* TaRu on 6H-SiC(000-1): ML-r2SCAN with HSE06 band edges (remark: this method failed a lab check) Schottky barrier Φn 1.0 eV
* Ba2 Hf1 O4 in I4/mmm, no. 139, vanadium substituting for Hf: ML-HSE06 (remark: further charges may be stable) acceptor ionization energy (0/-) 2.8 eV
* amorphous Al64Sc36 oxide: ML-r²SCAN (remark: a learned potential made the glass) static dielectric constant 12
* InGaP2 with an a-Dy0.6Ga0.4O1.5 overlayer: ML-r2SCAN with hybrid band edges (remark: a learned potential made the glass; this method failed a lab check; 4f levels left out) electron tunneling barrier 1.2 eV
* C7H10S6O8 in C2/c, no. 15: ML-r2SCAN+rVV10 effective mass of electrons 7 mₑ
* Li1 Si6 Sn3 in Pmma, no. 51: ML-r²SCAN incompressibility 59 GPa
* amorphous Hf34Te58S8: ML-r2SCAN+rVV10 (remark: a learned potential made the glass) formation energy -0.8 eV per atom
* Hf1 Mo3 O6 in P21/c, no. 14: ML-r2SCAN+U intraband plasma frequency 1.2 eV
* Au2 Ca1 Ga5 in Immm, no. 71: ML-r²SCAN intraband plasma frequency 5.3 eV
* aluminum oxyhydroxide in P21/m, no. 11, Br substituting for H (BrH), in the growth that favours it most: ML-r2SCAN with HSE06 band edges (remark: further charges may be stable) defect formation energy E^f for a mid-gap Fermi level 4.8 eV
* Re in P63/mmc, dilute Au solute: ML-r²SCAN E_sol relative to the pure solute element 1.2 eV
* Cl1 N1 S1 Si1 Sn1 in Pnma, no. 62: ML-HSE06+D3 estimated bandgap 2.8 eV
* Al1 Cl6 Fe1 Rb1 in P312, no. 149: ML-r²SCAN effective mass of electrons 25 mₑ
* Ag2 Fe1 H5 La2 O2 S1 in P21/c, no. 14: ML-r2SCAN+rVV10 hole effective mass mh* 1.8 mₑ
* Cd1 Co3 Mg2 Rh3 S12 in P1, no. 1: ML-r2SCAN+rVV10 hole effective mass mh* 2.9 mₑ
* BaTe2 in Pa-3, interstitial Mg, in the growth that favours it most: ML-r2SCAN+rVV10 with HSE06 band edges (remark: further charges may be stable) defect formation energy E^f for a mid-gap Fermi level 1.7 eV